Values estimated by a neural network for materials that may not exist (not first-principles results):

Ca2ZnWO6 (C2/m) was studied in ML-DFT-r2SCAN, where its Tr(κ$_L$)/3 of the isotopically pure material at 300 K (BTE, r2SCAN functional) equals 3.05 W/(m·K). Ga$_6$MgGeP$_8$ (I$\bar{4}$2m) was studied in ML-DFT-r2SCAN, where its Tr(κ$_L$)/3 of the isotopically pure material at 300 K (BTE, r2SCAN functional) equals 46 W/(m·K).